Machine-learning estimates, not calculations

With surrogate HSE06, we obtain for the Li–Y complex (Li_Hf–Y_Hf) in monoclinic HfO2 (space group P21/c) a binding energy of the complex (Li_Hf′ + Y_Hf′ ⇌ (Li_Hf-Y_Hf)′′, positive = bound) of 0.31 eV. Calculations on the Ba–Si complex (Ba_Zr–Si_O) in monoclinic ZrO2 (space group P21/c) with estimated HSE06 (remark: shallow levels aren't counted) yield a charge-state transition level (-2/-3) referenced to the VBM of 4.1 eV. With surrogate HSE06, we obtain for the Mo–O complex (Mo_Al–O_i) in 2H-AlN a binding energy of the complex (neutral pair from neutral constituents, positive = bound) of 2.45 eV. With ML-estimated HSE06, we obtain for the Sb–Sc complex (Sb_Hf–Sc_Hf) in HfSiO4 (space group I41/amd) a binding energy of the complex (Sb_Hf^{•} + Sc_Hf^{×} ⇌ (Sb_Hf-Sc_Hf)^{•}, positive = bound) of 0.01 eV.